Q: What does ML-r2SCAN meta-GGA give for orthorhombic HfRuSi [Pnma, no. 62]?
A: The room-temperature resistivity is 69 μΩ cm.